At the ML-r²SCAN, quasi-harmonic to first order level, Nb5MgSn3 in P63/mcm shows an αV/3 at room temperature (r2SCAN) of 8.3 ppm/K. At the ML-r2SCAN level, GeMo2N4 in Immm, No. 71 shows an average linear thermal expansion coefficient at room temperature of 5.5 ppm/K.